{"compound": "amorphous Hf56Nb26Mg10Al8 oxide", "method": "ML-r²SCAN+rVV10", "remark": "a learned potential made the glass", "energy of formation from the elements [eV atom⁻¹]": -3.39}
{"compound": "R-3m Ba3P2O8(0001)/R-3 MgPdF6(01-12) heterojunction", "method": "ML-r²SCAN+rVV10 with HSE06 band edges", "barrier height for holes going from the film to the substrate [eV]": 2.94}
{"compound": "P-3m1 CaI2(0001)/Pnma Ir2Si(010) stack", "method": "ML-r²SCAN+rVV10", "remark": "this method failed a lab check", "work of separation W_sep [J/m^2]": 0.36}
{"compound": "AlN(11−20) with an Ir(111) overlayer", "method": "ML-r²SCAN+rVV10", "remark": "this method failed a lab check", "work of separation W_sep [J/m^2]": 2.42}
{"compound": "AgGa2MgS6Tl", "space_group": "P2/m, No. 10", "system": "vacant Tl site, in the growth that favours it most", "method": "ML-r²SCAN with HSE06 band edges", "remark": "further charges may be stable", "formation energy for EF in the middle of the band gap [eV]": 1.58}
{"compound": "a-Sb15Te63Se22", "method": "an ML model of a learned potential", "dens. [g/cc]": 5.67}
{"compound": "P4/nmm LaSF(001)/Fm-3m PbSe(100) heterojunction", "method": "ML-r²SCAN+rVV10 with HSE06 band edges", "barrier height for holes going from the film to the substrate [eV]": -2.11}
{"compound": "CsWO(PO4)Cl", "space_group": "P4/nmm", "method": "ML-DFT-HSE06", "high-frequency relative permittivity": 2.90}
{"compound": "Ge35LaO36", "space_group": "P3m1, No. 156", "method": "ML-DFT-r2SCAN", "shear modulus of elasticity [GPa]": 21.8}
{"compound": "Ca5Cu2Ir2O12", "space_group": "P1", "method": "ML-DFT-r2SCAN", "E_form [eV atom⁻¹]": -1.99}
{"compound": "amorphous 63HfO2·25ZrO2·12TiO2", "method": "ML-DFT-r2SCAN", "remark": "a learned potential made the glass", "static relative permittivity": 21.2}
{"compound": "HgS2Zn", "space_group": "Pmn21, No. 31", "system": "interstitial H", "method": "ML-DFT-HSE06", "remark": "further charges may be stable", "donor level (+/0) above Ev [eV]": 1.50}
{"compound": "HN4SiY3", "space_group": "I4/mcm, No. 140", "system": "vacant Si site", "method": "ML-DFT-HSE06", "remark": "further charges may be stable", "acceptor ionization energy (0/-) [eV]": 1.60}
{"compound": "AgGaOTe", "space_group": "P4/nmm, No. 129", "method": "ML-DFT-r2SCAN", "shear modulus of elasticity [GPa]": 24.1}
{"compound": "a-Ge10Si7As12Se71", "method": "ML-DFT-HSE06", "remark": "a learned potential made the glass", "estimated energy gap excluding band tails [eV]": 2.42}
{"compound": "In0.1875Ga0.8125As0.75P0.25/In0.5Al0.1875Ga0.3125P heterojunction on a (110) GaAs substrate", "method": "ML-HSE06 + SOC", "remark": "this method failed a lab check", "barrier height for electrons going from the first layer to the second layer [eV]": 0.31}
{"compound": "NiZn3", "space_group": "Pm-3m, No. 221", "method": "ML-DFT-r2SCAN", "bulk resistivity at room temperature [uOhm cm]": 6.8}
{"compound": "MgZn3Se4", "space_group": "P-4m2", "system": "(001) surface", "method": "ML-r²SCAN+rVV10", "surface energy per unit area [J/m^2]": 0.64}
{"compound": "monolayer GaSe on Mo(111)", "method": "ML-r²SCAN+rVV10 with HSE06 band edges", "remark": "this method failed a lab check", "φBn [eV]": 1.16}
{"compound": "ZnTe0.0625Se0.9375/Ge heterojunction on a (001) GaAs0.625P0.375 substrate", "method": "ML-HSE06 + SOC", "remark": "this method failed a lab check", "barrier height for electrons going from the first layer to the second layer [eV]": -0.04}
{"compound": "amorphous C33Si40H19N8 at 2.899 g/cm³", "method": "ML-r²SCAN+rVV10", "remark": "a learned potential made the glass", "energy of formation from the elements [eV atom⁻¹]": -0.07}
{"compound": "CdC2O2As2H6Br2", "space_group": "P-1, No. 2", "method": "ML-r²SCAN+rVV10", "remark": "without LO-TO splitting", "highest phonon wavenumber at q = 0 (without LO–TO splitting) [cm⁻¹]": 3322}
{"compound": "O7Ta2Th", "space_group": "C2/m, No. 12", "system": "(100) facet", "method": "ML-DFT-r2SCAN", "surface energy per unit area [J/m^2]": 0.91}
{"compound": "MgO3Si", "space_group": "R-3, No. 148", "system": "(0001) facet", "method": "ML-r²SCAN+rVV10", "ionization potential [eV]": 5.38}